Values estimated by a neural network.

Compound, Space group, System, Method, Ionization potential [eV]
(011) HgRh2F12 surface, "P-1, triclinic", from the bulk band edges, ML-DFT-HSE06, 10.15